Surrogate-model predictions

Cr3C (010) (Pnma)/LiO (0001) (P6_3/mmc) interface | ML-estimated r2SCAN+rVV10 (remark: this method failed a lab check: work of separation) | work of interfacial separation: 4.4 J m-2
PdGa (100) (P2_13)/BaAgSb (10-10) (P6_3/mmc) interface | ML-estimated r2SCAN+rVV10 (remark: this method failed a lab check: work of separation) | work of interfacial separation: 1.2 J m-2
LaSe (100) (Fm-3m)/BaS3 (001) (P-42_1m) interface | ML-estimated r2SCAN+rVV10 (remark: this method failed a lab check: work of separation) | work of interfacial separation: 1.7 J m-2
Y (0001) deposited on HfSiO4 (100) | ML-estimated r2SCAN+rVV10 (remark: this method failed a lab check: a work of adhesion's change between two substrates) | work of separation (WoS): 1.8 J m-2
Pnma SrSnO3(001) on F-43m BP(110) | ML-estimated r2SCAN+rVV10 | work of interfacial separation: 2.3 J m-2
Nb3Pt (111) (Pm-3n)/CuCl (111)A (F-43m) interface | ML-estimated r2SCAN+rVV10 (remark: this method failed a lab check: work of separation) | work of interfacial separation: 2.7 J m-2
P42/nmc HfO2(100) on P4/nmm CaHI(001) | ML-estimated r2SCAN+rVV10 | work of interfacial separation: 0.3 J m-2
Ti6Ge5 (010) (Ibam)/SrO (100) (Fm-3m) interface | ML-estimated r2SCAN+rVV10 (remark: this method failed a lab check: work of separation) | work of interfacial separation: 1.1 J m-2
Th3N4 (01-15) (R-3m)/Ge (111) (Fd-3m) interface | ML-estimated r2SCAN+rVV10 | work of interfacial separation: 1.8 J m-2
ScN (100) (Fm-3m)/InAs (100) (F-43m) interface | ML-estimated r2SCAN+rVV10 | work of interfacial separation: 0.9 J m-2
Fd-3m HfMo2(110) on P21/m ZrS3(001) | ML-estimated r2SCAN+rVV10 (remark: this method failed a lab check: work of separation) | work of interfacial separation: 3 J m-2
P4132 Mo3Al2C(110) on P63/mmc Er(0001) | ML-estimated r2SCAN+rVV10 | work of interfacial separation: 3.6 J m-2
Ag2O3 (110) (Fdd2)/CaSnO3 (10-14) (R-3) interface | ML-estimated r2SCAN+rVV10 | work of interfacial separation: 1.6 J m-2
SnS (100) (Pnma)/ZnS (111)B (F-43m) interface | ML-estimated r2SCAN+rVV10 | work of interfacial separation: 0.5 J m-2
AgTaF6 (001) (P4_2/mcm)/Fe2O3 (10-11) (R-3c) interface | ML-estimated r2SCAN+rVV10 | work of interfacial separation: 1 J m-2
Cr (100) (Im-3m)/Sr2Nb2O7 (010) (Cmc2_1) interface | ML-estimated r2SCAN+rVV10 (remark: this method failed a lab check: work of separation) | work of interfacial separation: 1.5 J m-2
Mo (100) (Im-3m)/BeO (10-10) (P6_3mc) interface | ML-estimated r2SCAN+rVV10 (remark: this method failed a lab check: work of separation) | work of interfacial separation: 1.4 J m-2
ScAs (100) (Fm-3m)/Hf3Te2 (001) (I4/mmm) interface | ML-estimated r2SCAN+rVV10 | work of interfacial separation: 0.6 J m-2
PrPt2 (100) (Fd-3m)/Bi2Te3 (0001) (R-3m) interface | ML-estimated r2SCAN+rVV10 (remark: this method failed a lab check: work of separation) | work of interfacial separation: 1.5 J m-2
K2PtS2 (001) (Immm)/Li2S (111) (Fm-3m) interface | ML-estimated r2SCAN+rVV10 | work of interfacial separation: 0.4 J m-2
InP (100) (F-43m)/BaO (100) (Fm-3m) interface | ML-estimated r2SCAN+rVV10 | work of interfacial separation: 0.8 J m-2
ZrB2 (10-11) (P6/mmm)/NbSb2 (10-1) (C2/m) interface | ML-estimated r2SCAN+rVV10 | work of interfacial separation: 1.8 J m-2
Ru(0001) on Mo2B(101) (CuAl2 structure) | ML-estimated r2SCAN+rVV10 (remark: this method has passed no lab check, and failed one on pairs that react) | work of separation (WoS): 5.1 J m-2
PdAs2 (111) (Pa-3)/YCu5 (0001) (P6/mmm) interface | ML-estimated r2SCAN+rVV10 | work of interfacial separation: 2.7 J m-2
Os (0001) deposited on Al2SiO5 (001) | ML-estimated r2SCAN+rVV10 (remark: this method failed a lab check: a work of adhesion's change between two substrates) | work of separation (WoS): 1.2 J m-2
P63/mmc Ru(0001) on P-3m1 SrMg2N2(0001) | ML-estimated r2SCAN+rVV10 (remark: this method failed a lab check: work of separation) | work of interfacial separation: 1.7 J m-2
MgAu (110) (Pm-3m)/LaRu2 (111) (Fd-3m) interface | ML-estimated r2SCAN+rVV10 | work of interfacial separation: 2.1 J m-2
Co (0001) (P6_3/mmc)/Ag3PS4 (100) (Pmn2_1) interface | ML-estimated r2SCAN+rVV10 (remark: this method failed a lab check: work of separation) | work of interfacial separation: 1.9 J m-2
ZrTe (11-20) (P-6m2)/Pt2Si3 (0001) (P6_3/mmc) interface | ML-estimated r2SCAN+rVV10 | work of interfacial separation: 2 J m-2
LaSb (100) (Fm-3m)/CaWO4 (101) (I4_1/a) interface | ML-estimated r2SCAN+rVV10 (remark: this method failed a lab check: work of separation) | work of interfacial separation: 0.8 J m-2
Cr3C2 (100) (Pnma)/ScPd3 (100) (Pm-3m) interface | ML-estimated r2SCAN+rVV10 | work of interfacial separation: 3.8 J m-2
TaSb2 (001) (C2/m)/Be (10-10) (P6_3/mmc) interface | ML-estimated r2SCAN+rVV10 | work of interfacial separation: 2.9 J m-2